Estimates, from a fitted model

# ML-estimated formation enthalpy [eV atom⁻¹]; ML-estimated Debye temperature [K]; ML-estimated volume per atom [Å³]; ML-estimated elastic modulus E [GPa]; ML-estimated thermal conductivity [W/m·K]
C2O: -0.15 297 13.2 19.0 12.3
CaBi2PdF12: -2.42 236 14.3 47.8 0.76
AlAg3S3: -0.55 180 20 34.3 0.326
P3Se: -0.10 233 23 31.9 4.68
MnSe4: -0.37 205 24 48.3 1.75
Eu2DyO3F3: -3.95 356 13.5 153 3.83
Br6O18Rb2Re: -0.43 196 16.4 26.8 1.11
antimony nitride: 0.20 305 16.9 102 12.1